- Zn7CuSb8 (P-3m1, no. 164): ML-r²SCAN B/G 3.05
- WCrCu2Fe2Al2 (P-4m2, no. 115): ML-r²SCAN B/G 2.02
- Sr2TiGeO6 (P4/mmm, no. 123): ML-r²SCAN B/G 1.49
- MgIn (P4/mmm, no. 123): ML-r²SCAN B/G 2.48